# Values estimated by a neural network for materials that may not exist (not first-principles results)

When the (0001) surface of TaNbC2 [R-3m] is calculated with ML-DFT (r2SCAN), the work function is 3.41 eV.
When the TiRh3/Ge(110) interface is calculated with ML-DFT (r2SCAN), the interface energy is 0.06 J/m².
We ran ML-DFT (r2SCAN) on Hf6Al2GaC3 [R3m, rhombohedral] and found that its plasma frequency is 3.77 eV.
We ran ML-r2SCAN+U on TiV2O4 [Imma] and found that its shear modulus is 68 GPa.
We ran an ML model of the study of adsorption in HSE06 (starting from r2SCAN's structures) on the Rb2Au3Ru2(100) surface [P21/c, monoclinic] and found that its adsorption energy of H by HSE06 is -0.23 eV.
When the Ac2TeH4(10-14) surface [R-3m, rhombohedral] (from the bulk band edges) is calculated with ML-hybrid DFT (HSE06), the ionization energy is 4.91 eV.
When bilayer AlSe (space group 194) is calculated with ML-r2SCAN+rVV10 (remark: this method failed a lab check), the work of separation is 0.224 J/m².
We ran ML-r2SCAN+rVV10 with HSE06 band edges on cubic LaAlO3(110) with an Au(110) overlayer (remark: this method failed a lab check) and found that its electron barrier is 1.89 eV.
We ran ML-r2SCAN+rVV10 on the LiInCl4O12 bilayer (remark: this method failed a lab check) and found that its work of separation is 0.316 J/m².
We ran ML-r2SCAN+U+rVV10 on FeI3 [P312, trigonal] (at a temperature of 300 K) and found that its isotopically pure lattice thermal conductivity is 1.14 W/(m K).
We ran ML-DFT-PBEsol on Tb2Pt6GaAl9 [P6/mmm, hexagonal] and found that its formation energy is -1.01 eV per atom.
When Ga10Ge2TeAs6Se [P-1, triclinic] is calculated with ML-r2SCAN+rVV10, the mean lattice thermal conductivity with one isotope of each element at 300 K by the Boltzmann equation in r2SCAN is 13.4 W/(m K).
When HgIn2Se4 [Fd-3m] is calculated with ML-DFT (r2SCAN), the electronic permittivity is 10.2.
When amorphous Ta78B18Fe4 oxide is calculated with ML-r2SCAN+rVV10 (remark: a learned potential made the glass), the density is 6.71 g/cm³.
We ran ML-r2SCAN with hybrid band edges on a film of a-Y0.6Al0.4O1.09N0.27 on InGaAs2 (remark: a learned potential made the glass; this method failed a lab check) and found that its electron barrier is 2.48 eV.
When C7H5ClN2O [P21/c, monoclinic] is calculated with ML-r2SCAN+rVV10, the electron effective mass is 5.5 electron masses.
We ran ML-DFT (r2SCAN) on the Zn3TiPt2N6(100) surface [Pna21, orthorhombic] and found that its surface energy is 1.34 J/m².
We ran ML-RPBE on the NaLiCe2S4(013) surface [Imma, orthorhombic] and found that its adsorption energy of COOH by RPBE is -0.59 eV.
When Ca6GaGeN2 [Fm-3m, cubic] is calculated with ML-DFT-PBEsol, the bulk modulus is 56 GPa.
When MgBeS2 [I-42d, tetragonal] is calculated with ML-hybrid DFT (HSE06), the electronic permittivity is 4.34.
When Pd6Au5Al [Immm, orthorhombic] is calculated with ML-DFT (r2SCAN), the bulk modulus is 169 GPa.
When In-P-O-N glass (cation ratio In:P = 74:26, N/(N+O) = 0.73) is calculated with ML-r2SCAN+rVV10 (remark: a learned potential made the glass), the Young's modulus is 103 GPa.
When Au4Ta2S11 [R3, rhombohedral] is calculated with ML-hybrid DFT (HSE06), the predicted band gap is 1.59 eV.
When Sr2TiO4 [I4/mmm, tetragonal] is calculated with ML-r2SCAN0, the electronic permittivity is 4.04.